## K₄Ca₂Np₂Al₂GeTe₁₀ (P2/m)
ML-r²SCAN+rVV10 results
heat of formation: -1.20 eV atom⁻¹

## Na₂ZnGe₅ (C2)
ML-r2SCAN results
heat of formation: -0.09 eV atom⁻¹

## C₈H₁₀F₃N₃O₄ (P1)
ML-r²SCAN+rVV10 results
heat of formation: -0.66 eV atom⁻¹

## Ga₃Fe₈O₁₆ (P1)
ML-r²SCAN+U results
heat of formation: -1.78 eV atom⁻¹